Machine-learning estimates, not calculations

ML-estimated HSE06 gives the Hf_Y-In_Y pair in bixbyite Y2O3 (remark: shallow levels aren't counted) a +1/-1 level relative to the VBM of 4.99 eV.

surrogate r2SCAN predicts that N_int^-3 in SiC in P63mc (4H) has a hopping barrier for long-range diffusion of 2.37 eV.

ML-estimated HSE06 predicts that Cl at a Te site paired with an extra, interstitial Co atom in zinc-blende CdTe has a binding energy (positive if they attract) (Cl_Te(+1) + Co_i(+1) → Cl_Te–Co_i(+2)) of -0.16 eV.

ML-predicted HSE06 predicts that Ga at a site normally held by O directly beside Nb on the Zn sublattice in crystalline InGaZnO4, with Ga and Zn ordered in rows (remark: shallow levels aren't counted) has a transition level above valence band (+8/+6) of 0.5 eV.

ML-estimated HSE06 predicts that tellurium on the nitrogen site beside beryllium in place of one aluminum atom in wurtzite AlN (remark: shallow levels aren't counted) has a thermodynamic +1/0 level above the valence band of 1.41 eV.

ML-predicted r2SCAN predicts that mobile interstitial Pd [0] in Sc2O3 in Ia-3 (bixbyite) has a kinetic barrier to long-range diffusion of 0.82 eV.

ML-predicted HSE06 predicts that a single C atom replacing O adjacent to the H_i defect in wurtzite ZnO in P63mc (remark: shallow levels aren't counted) has a +5/+3 ionization level above the VBM of 0.02 eV.

surrogate HSE06 gives a nearest-neighbor pair of a C_i interstitial and a Ga_Al substitution in θ-Al2O3 a reaction energy gain for Ga_Al(0) + C_i(-1) → Ga_Al–C_i(-1) of 0.16 eV.

ML-predicted HSE06 predicts that the F_O-Mg_Si pair in HfSiO4 in I41/amd (remark: shallow levels aren't counted) has a 0/-1 thermodynamic level (from VBM) of 1.19 eV.

estimated HSE06 predicts that the Lu_Ga-Fe_i complex in zinc-blende GaAs in F-43m (remark: shallow levels aren't counted) has a thermodynamic +1/0 level above the valence band of 0.76 eV.

surrogate HSE06 predicts that substitutional La on the Ti site with a vacancy left by a missing Ti atom as its nearest neighbour in rutile TiO2 has an energy lowering upon pairing, La_Ti(-1) + v_Ti(0) → La_Ti–v_Ti(-1) of 0.59 eV.

surrogate r2SCAN predicts that Zr on interstitial sites with charge +1 in YOF in R-3m (rhombohedral) has a kinetic barrier to long-range diffusion of 1.76 eV.